Estimated by a model fitted to DFT

ferroelectric orthorhombic HfO2, Cu on Hf's site next to Na on Hf's site / surrogate HSE06 (remark: shallow levels aren't counted) / transition level above valence band (0/-1) 0.98 eV
wurtzite AlN, nearest-neighbor pair of La replacing an Al atom and a Ba_Al substitution / ML-estimated HSE06 (remark: shallow levels aren't counted) / +2/+1 level relative to the VBM 0.3 eV